Estimates, from a fitted model

# ML-estimated characteristic Debye temperature [K]; ML-estimated enthalpy of formation [eV/atom]
LaFe4Si12: 665 -0.36
Pr0.03Gd0.97Rh3B: 312 -0.74
TiPt2Si: 248 -0.87
MnNi3C0.96B0.04: 357 -0.06
Ba3NiO6Rh: 293 -2.19
ZrNi3Ir6: 339 -0.29
NdRh4Sb12: 255 -0.46
CdNi2Co(AsO4)3: 428 -1.46